Crystal; Space group; Method; B0 [GPa]
Sc7Ge; R-3m, #166; ML-r2SCAN; 62